Machine-learning estimates, not calculations

With estimated r2SCAN+rVV10, we obtain for the Cu (111)/NaInS2 (10-11) interface (remark: this method failed a lab check: work of separation) a work of separation of 0.97 J m⁻².
Calculations on the BaAl2O4 (0001)/Ca2AsI (0001) interface with estimated r2SCAN+rVV10 yield a work of separation of 0.24 J m⁻².
With estimated r2SCAN+rVV10, we obtain for the LaH2 (111)/Mg3Sb2 (10-11) interface (remark: this method failed a lab check: work of separation) a work of separation of 1.12 J m⁻².
With estimated r2SCAN+rVV10, we obtain for Pm-3m MgAg(110) on Pna21 BiInO3(100) (remark: this method failed a lab check: work of separation) a work of separation of 1.67 J m⁻².